Estimates, from a fitted model

For each compound: ML-estimated thermal conductivity [W m⁻¹ K⁻¹]; ML-estimated fusion temperature [K]; ML-estimated enthalpy of formation from the elements [eV/atom]; ML-estimated bulk modulus [GPa]; ML-estimated shear modulus μ [gigapascals]
F$_{12}$ISb: 1.1 304 -1.81 12.7 8.5
Ge2Te6Zn3: 1.8 936 -0.34 33.3 16.1
SnTe2S6: 1.3 716 -0.16 23.9 15.0
CuDyP$_{2}$: 24 1473 -0.96 108 52
Nb$_{3}$Si$_{0.06}$Sn$_{0.94}$: 11 2037 -0.18 162 43.2
Li$_{0.84}$Ag$_{0.16}$InSe$_{2}$: 2.2 1120 -0.88 35.7 16.6
As$_{3}$CrIn$_{3}$Sb: 2.8 973 -0.19 56 27.2
Fe$_{5}$O$_{7}$: 11 1749 -1.68 214 79
AgHfSe$_{2}$: 1.3 1501 -1.03 67 24.5
Eu$_{2}$S$_{7}$Zr$_{2}$: 1.3 1633 -1.99 76 35.6
Mo$_{0.94}$Sb$_{0.06}$S$_{2}$: 43 1500 -0.92 54 37.3
LiY0.48In0.52F4: 2.3 1113 -3.46 72 30.1
K0.25Cu0.75ZnBi: 13 789 -0.10 42.6 17.9
LiCdAsS3: 1.0 869 -0.70 34.6 16.5
Ag$_{3}$NbS$_{3.9}$Se$_{0.1}$: 0.9 1144 -0.52 26.4 12.0
Mg$_{2}$Si$_{0.3}$Ge$_{0.7}$ (Fm-3m, #225): 3.8 1350 -0.33 54 47.3
Ta$_{2}$Pd$_{0.95}$Mn$_{0.05}$Se$_{7}$: 4.0 1346 -0.66 41.2 19.9
B$_{3}$LaLi$_{6}$O$_{9}$: 2.5 1369 -2.74 75 38.7
Zr$_{0.87}$Tm$_{0.13}$O$_{1.926}$: 2.3 2392 -3.80 180 85
Mn$_{0.8924}$Co$_{0.0776}$Fe$_{0.02}$Mg$_{0.005}$CO$_{3}$: 4.3 1280 -1.80 111 45.1
Er$_{2}$Gd$_{8}$O$_{15}$: 4.2 2552 -3.82 139 62
K$_{2}$O$_{10}$Pt$_{2}$SnTe: 2.7 1318 -1.35 89 41.3
IOY: 3.5 1705 -3.02 37.8 23.6
NiRh3: 100 1861 0.00 243 121